formula	symmetry	case	method	remark	result
LiInF4 (lithium indium fluoride)	P21/c, #14	(0 0 1) face, from the bulk band edges	ML-HSE	-	E_vac − E_VBM 10.86 eV
intermetallic LiMn2Ni	I4/mmm, #139	-	ML-r²SCAN	-	estimated band gap 0.00 eV
Sr4LaTe5 (strontium lanthanum telluride)	I4/m, #87	-	ML-r2SCAN+rVV10	-	plasma energy 2.35 eV
Cs3Pb2PaO6 (cesium lead protactinium oxide)	P-3m1, #164	-	ML-HSE	-	estimated band gap 3.69 eV
NiAl(110) on Ga2O3(100) (β-gallia structure)	-	-	ML-r2SCAN+rVV10 with HSE06 band edges	-	electron injection barrier 0.29 eV
CaTa2O6	Amm2	Ca migration by the vacancy mechanism, charge: 2, path: the easiest	ML-HSE06 on a learned potential's paths	-	migration barrier 2.86 eV
Pm-3m Ca3BiN(110)/F-43m AlAs(110) heterojunction	-	-	ML-r2SCAN+rVV10 with HSE06 band edges	-	valence-band offset (film minus the substrate) 1.85 eV
Mg2SnO4 (magnesium tin oxide)	Imma, #74	Mg-on-Sn antisite defect, in the growth that favours it most	ML-r2SCAN with HSE06 band edges	further charges may be stable	energy of defect formation with the Fermi level at the gap centre 2.35 eV
amorphous 47.6Ta2O5–41.3GeO2–11.1Nb2O5 (mol%)	-	-	ML-r2SCAN with HSE06's shift	a learned potential made the glass; this method failed a lab check	estimated E_Tauc 4.62 eV
Al8Nb6O27F	P-1	-	ML-r²SCAN	-	incompressibility 198 GPa
Y impurity in Au at T = 400 K	-	-	ML-r²SCAN	-	free energy of grain boundary segregation -0.51 eV
a-Zr0.8Dy0.2O1.9/1L-WS2 insulator-semiconductor interface	-	-	ML-r2SCAN with hybrid band edges	a learned potential made the glass; this method failed a lab check; 4f levels left out	conduction-band offset (insulator minus the semiconductor) 1.85 eV
Y2In3Ru2W3O20	P-1	(100) surface, from the bulk band edges	ML-r2SCAN+U	-	E_vac − E_VBM 5.35 eV
crystalline MoWC2 on amorphous Al2O3	-	-	ML-r²SCAN	a learned potential made the glass	unrelaxed work of adhesion 0.96 J/m2
GeO	Pca21	interstitial Cu, in the growth that favours it most	ML-r2SCAN+rVV10 with HSE06 band edges	further charges may be stable	energy of defect formation with the Fermi level at the gap centre 1.92 eV
Na2Nb2S3Te	C2/c, #15	-	ML-r²SCAN	-	CBM effective mass 0.73 m₀